Output of a DFT surrogate (not simulated directly)

With ML-r2SCAN meta-GGA, we obtain for a RhSn/In$_{2}$AsP(110) Schottky contact an interface energy of 0.7 J m⁻².
With ML-r2SCAN meta-GGA, we obtain for Zr5Pb3 on GaP(001) an interface energy of -0.5 J m⁻².
Calculations on a Eu/InAlP$_{2}$(001) Schottky contact with ML-r2SCAN meta-GGA yield an interface energy of -2.6 J m⁻².
Calculations on a HfGa$_{3}$/4H-SiC(0001) Schottky contact with ML-r2SCAN meta-GGA yield an interface energy of 1.7 J m⁻².
With ML-r2SCAN meta-GGA, we obtain for an Yb$_{3}$Si$_{5}$/InAlAs$_{2}$(001) Schottky contact an interface energy of 0.2 J m⁻².
Calculations on a Ti$_{2}$AlN/β-Ga$_{2}$O$_{3}$(100) Schottky contact with ML-r2SCAN meta-GGA yield an interface energy of -3.6 J m⁻².
With ML-r2SCAN meta-GGA, we obtain for a ZrIr$_{2}$/Si(110) Schottky contact an interface energy of -0.1 J m⁻².
Calculations on Ru on InAlP2(001) with ML-r2SCAN meta-GGA yield an interface energy of 0.7 J m⁻².
With ML-r2SCAN meta-GGA, we obtain for a TiS/SiGe(110) Schottky contact an interface energy of 1.2 J m⁻².
With ML-r2SCAN meta-GGA, we obtain for AuAl2 on 4H-SiC(000-1) an interface energy of 1.9 J m⁻².
Calculations on PdSn4 on BeTe(110) with ML-r2SCAN meta-GGA yield an interface energy of 0.6 J m⁻².
With ML-r2SCAN meta-GGA, we obtain for a NbCrN/Si(111) Schottky contact, with segregated S an interface energy of 0.1 J m⁻².
With ML-r2SCAN meta-GGA, we obtain for an Ir$_{2}$Si/CdS(000$\bar{1}$) Schottky contact an interface energy of 1.2 J m⁻².
With ML-r2SCAN meta-GGA, we obtain for a HfAl$_{3}$/Ga$_{2}$AsP(001) Schottky contact an interface energy of 0.9 J m⁻².
Calculations on a MoNi$_{3}$/diamond(001) Schottky contact with ML-r2SCAN meta-GGA yield an interface energy of 3.7 J m⁻².
With ML-r2SCAN meta-GGA, we obtain for Hf on 4H-SiC(0001) an interface energy of -0.3 J m⁻².